Estimates, from a fitted model

# ML-estimated C_11 [gigapascals]; ML-estimated Young modulus [gigapascals]; ML-estimated enthalpy of formation [eV/atom]; ML-estimated melting temperature [K]; ML-estimated bulk modulus [GPa]
Pt2CdCo, 240, 167, -0.22, 1442, 188
Cd2Sn [Fm-3m], 65, 41.8, -0.01, 532, 45.6
Mn0.95Zn0.05S2, 110, 88, -0.72, 1225, 65
Ce$_{33}$Fe$_{13}$B$_{18}$N$_{34}$, 270, 198, -1.40, 1930, 139
PdC (palladium carbide), 220, 158, 0.23, 1426, 170
Al0.7Fe0.3F3, 150, 128, -3.47, 1116, 63
intermetallic CoAu, 220, 145, 0.10, 1388, 169
Ni₂HoN₂O, 320, 212, -1.11, 1683, 167
intermetallic Cu$_{2.9492}$Al$_{0.9088}$Be$_{0.1363}$Hf$_{0.0057}$, 150, 135, -0.16, 1229, 130
Sb5.27Te1.73F3, 73, 39.4, -0.91, 695, 36.2
Tm$_2$Se$_{0.3}$S$_{2.7}$, 120, 90, -2.32, 1883, 77
SiC$_2$, 557, 478, -0.16, 2557, 240
Rb$_3$La$_3$Al$_8$Mg$_2$O$_{20}$, 170, 136, -3.31, 1867, 98
F2, 6.3, 8.9, -0.22, 78.0, 4.01
Be$_2$In$_4$Si$_5$O$_{18}$, 270, 185, -2.69, 1878, 162
ScAsO$_4$, 290, 196, -2.58, 1714, 175
CrGe2, 210, 206, -0.04, 1200, 118
intermetallic MnGaAg$_2$, 100, 76, -0.07, 1068, 89
tetragonal SnSiS$_4$ [I4$_1$/amd], 40, 32.2, -0.63, 1081, 21.6
intermetallic Al$_3$Fe$_5$, 230, 191, -0.23, 1571, 137
rhombohedral Li$_8$PbS$_6$ (lithium lead sulfide) [R$\bar{3}$], 60, 57, -1.26, 1137, 35.9
intermetallic InCa$_3$, 40, 35.2, -0.35, 1150, 27.9
Li2.77As0.4Se0.23, 47, 45.3, -0.67, 1044, 25.5
intermetallic Hf$_2$Li, 130, 91, -0.03, 1523, 69
Mn2Al2O7, 410, 284, -2.54, 1695, 194
HgCu2, 130, 78, 0.01, 912, 108
intermetallic MgAl$_2$, 100, 71, -0.04, 984, 62
Pb$_3$MgTa$_2$O$_9$ (lead magnesium tantalum oxide), 170, 154, -2.37, 1596, 111
Er$_4$ZnS$_7$ (erbium zinc sulfide), 120, 91, -2.09, 1769, 77
intermetallic Ti$_{0.49}$V$_{0.51}$, 150, 80, -0.02, 1701, 122
InN$_{0.99}$O$_{0.01}$, 220, 147, -0.09, 1671, 131
Cu3Zr5, 170, 117, -0.14, 1308, 108